At the ML-HSE06+SOC level, the AlSb/InAs0.5P0.5 heterojunction, (001) orientation, at the in-plane lattice constant of GaSb (remark: this method failed a lab check) shows an electron barrier from the first layer into the second of -1.2 eV.
At the ML-HSE06+SOC level, the InP/In0.375Al0.625As0.375P0.625 heterojunction, (110) orientation, at the in-plane lattice constant of GaAs (remark: this method failed a lab check) shows an electron barrier from the first layer into the second of 0.3 eV.
According to ML-HSE06+SOC, the In0.0625Al0.5Ga0.4375As/In0.625Ga0.375P heterojunction, (110) orientation, at the in-plane lattice constant of GaAs (remark: this method failed a lab check) has an electron barrier from the first layer into the second of -0.3 eV.
According to ML-HSE06+SOC, the MgS0.875Te0.125/In0.875Ga0.125P heterojunction, (110) orientation, at the in-plane lattice constant of InP (remark: this method failed a lab check) has an electron barrier from the first layer into the second of -0.8 eV.
According to ML-HSE06+SOC, In0.375Ga0.625As0.8125Sb0.1875/In0.25Ga0.75P on InP(001) (remark: this method failed a lab check) has an electron barrier from the first layer into the second of 0.4 eV.
According to ML-HSE06+SOC, the Zn0.5Cd0.5Se/In0.4375Ga0.5625As heterojunction, (001) orientation, at the in-plane lattice constant of InP (remark: this method failed a lab check) has an electron barrier from the first layer into the second of -0.2 eV.
According to ML-HSE06+SOC, the Zn0.25Cd0.75Se/In0.25Al0.0625Ga0.6875As heterojunction, (001) orientation, at the in-plane lattice constant of InAs (remark: this method failed a lab check) has an electron barrier from the first layer into the second of -0.2 eV.
At the ML-HSE06+SOC level, the AlAs0.5P0.5/In0.125Al0.875As heterojunction, (110) orientation, at the in-plane lattice constant of Ge (remark: this method failed a lab check) shows an electron barrier from the first layer into the second of 0.1 eV.
According to ML-HSE06+SOC, the AlAs/GaAs0.75P0.25 heterojunction, (001) orientation, at the in-plane lattice constant of InP (remark: this method failed a lab check) has an electron barrier from the first layer into the second of -0.2 eV.
At the ML-HSE06+SOC level, the Hg0.125Cd0.875Se/Hg0.125Mg0.875S0.25Se0.4375Te0.3125 heterojunction, (001) orientation, at the in-plane lattice constant of GaSb (remark: this method failed a lab check) shows an electron barrier from the first layer into the second of 1.0 eV.
At the ML-HSE06+SOC level, the InAs/In0.875Al0.0625Ga0.0625P heterojunction, (001) orientation, at the in-plane lattice constant of InAs (remark: this method failed a lab check) shows an electron barrier from the first layer into the second of 0.5 eV.
At the ML-HSE06+SOC level, the Si0.5Ge0.5/Si0.96875Sn0.03125 heterojunction, (001) orientation, at the in-plane lattice constant of Ge (remark: this method failed a lab check) shows an electron barrier from the first layer into the second of -0.4 eV.